Machine-learning estimates, not calculations

[ML-HSE06] monoclinic HfO2 (P21/c), Nb_Hf-Te_O pair: defect-pair binding energy for Nb_Hf(0) + Te_O(0) → Nb_Hf–Te_O(0) = 0.61 eV
[ML-estimated HSE06] wurtzite GaN, As on Ga's site next to interstitial Be: binding energy for As_Ga(0) + Be_i(+2) + 2 e⁻ → As_Ga–Be_i(0) = 1.45 eV